Estimated by a model fitted to DFT

compound & method & remark & work of separation [J/m²] \\
\hline
LaRu$_2$(110) [Fd$\bar{3}$m] deposited on AlTi$_4$N$_3$(0001) [P6$_3$/mmc] & ML-predicted r2SCAN+rVV10 & - & 4.5 \\
YCu$_5$(10$\bar{1}$0) [P6/mmm] deposited on Er(10$\bar{1}$0) [P6$_3$/mmc] & ML-predicted r2SCAN+rVV10 & - & 3 \\
Fd-3m Bi2Ru2O7(110) on Ama2 Sr2SnS4(010) & ML-predicted r2SCAN+rVV10 & this method failed a lab check: work of separation & 1 \\
Ni$_2$Ge(100) [Pnma] deposited on Pt$_3$Ge$_2$(101) [Pnma] & ML-predicted r2SCAN+rVV10 & - & 2.4 \\
NbRh$_3$(100) [Pm$\bar{3}$m] deposited on NdPt$_2$(100) [Fd$\bar{3}$m] & ML-predicted r2SCAN+rVV10 & - & 4.3 \\
Ti$_3$SiC$_2$(0001) [P6$_3$/mmc] deposited on FePt(101) [P4/mmm] & ML-predicted r2SCAN+rVV10 & - & 4.7 \\
Sn(100) on Nb2O5(110) (B-type pentoxide structure) & ML-predicted r2SCAN+rVV10 & this method failed a lab check: a work of adhesion's change between two substrates & 0.6 \\
I4/mmm TiAl3(112) on R-3m BaGeF6(01-12) & ML-predicted r2SCAN+rVV10 & this method failed a lab check: work of separation & 0.7 \\
LaRh(001) [Cmcm] deposited on BaO$_2$(001) [I4/mmm] & ML-predicted r2SCAN+rVV10 & this method failed a lab check: work of separation & 2.4 \\
Pm-3m PrMg(100) on Pm-3m ZrRu(100) & ML-predicted r2SCAN+rVV10 & - & 3.6 \\
LuPd(111) [Pm$\bar{3}$m] deposited on TmIn$_3$(111) [Pm$\bar{3}$m] & ML-predicted r2SCAN+rVV10 & - & 2.3 \\
HfMo$_2$(110) [Fd$\bar{3}$m] deposited on Ba$_3$SiO$_5$(112) [I4/mcm] & ML-predicted r2SCAN+rVV10 & this method failed a lab check: work of separation & 1.2 \\
Ta$_2$AlC(0001) [P6$_3$/mmc] deposited on Sr$_2$TiO$_4$(001) [I4/mmm] & ML-predicted r2SCAN+rVV10 & this method failed a lab check: work of separation & 1.4 \\
Pd(100) [Fm$\bar{3}$m] deposited on CuAlTe$_2$(001) [I$\bar{4}$2d] & ML-predicted r2SCAN+rVV10 & this method failed a lab check: work of separation & 2.6 \\
Pm-3m YPt3(100) on Pnma NiSi(111) & ML-predicted r2SCAN+rVV10 & - & 4.3 \\
Ti$_8$Se$_3$(001) [C2/m] deposited on PrMg(110) [Pm$\bar{3}$m] & ML-predicted r2SCAN+rVV10 & - & 2.1 \\
P63/mmc AlTi4N3(0001) on Pnnm RuAs2(101) & ML-predicted r2SCAN+rVV10 & this method failed a lab check: work of separation & 4.3 \\
CoGa(110) [Pm$\bar{3}$m] deposited on CuAl$_2$(101) [I4/mcm] & ML-predicted r2SCAN+rVV10 & - & 3.1 \\
TaN(100) [Fm$\bar{3}$m] deposited on Rb$_2$S(110) [Fm$\bar{3}$m] & ML-predicted r2SCAN+rVV10 & this method failed a lab check: work of separation & 0.7 \\
Pd$_4$S(110) [P$\bar{4}$2$_1$c] deposited on SrSn(010) [Cmcm] & ML-predicted r2SCAN+rVV10 & - & 2.3 \\
Pnma CaTiO3(100) on Fm-3m Cs2ZrCl6(110) & ML-predicted r2SCAN+rVV10 & - & 0.4 \\
Pd$_2$Si(0001)–Ga(010) interface & ML-predicted r2SCAN+rVV10 & this method has passed no lab check, and failed one on pairs that react & 2.5 \\
WB(001) [I4$_1$/amd] deposited on CuAu(001) [P4/mmm] & ML-predicted r2SCAN+rVV10 & - & 4 \\
P63/mmc Ta2GaC(0001) on Pm-3m VIr3(110) & ML-predicted r2SCAN+rVV10 & - & 6.4 \\
Pnma MoO3(100) on F-43m CuI(100) & ML-predicted r2SCAN+rVV10 & - & 0.3 \\
BaMoO$_3$(110) [Pm$\bar{3}$m] deposited on Pd$_2$Ge(10$\bar{1}$0) [P$\bar{6}$2m] & ML-predicted r2SCAN+rVV10 & - & 1.3 \\
BaNb$_7$O$_9$(001) [P4/mmm] deposited on RbLuSe$_2$(0001) [R$\bar{3}$m] & ML-predicted r2SCAN+rVV10 & this method failed a lab check: work of separation & 0.3 \\
ZrW$_2$(100) [Fd$\bar{3}$m] deposited on LaZn(110) [Pm$\bar{3}$m] & ML-predicted r2SCAN+rVV10 & - & 3.4 \\
P-421c Pd4S(110) on Fm-3m MgS(100) & ML-predicted r2SCAN+rVV10 & this method failed a lab check: work of separation & 1.5 \\
Si-terminated Mo$_3$Si(110)–Ni(001) interface & ML-predicted r2SCAN+rVV10 & this method has passed no lab check, and failed one on pairs that react & 4.3 \\
Sr(10$\bar{1}$0) [P6$_3$/mmc] deposited on VNi$_3$(112) [I4/mmm] & ML-predicted r2SCAN+rVV10 & - & 2.3 \\
Ag$_2$ZnSnS$_4$(001) [I$\bar{4}$2m] deposited on FeS$_2$(100) [Pa$\bar{3}$] & ML-predicted r2SCAN+rVV10 & - & 0.7 \\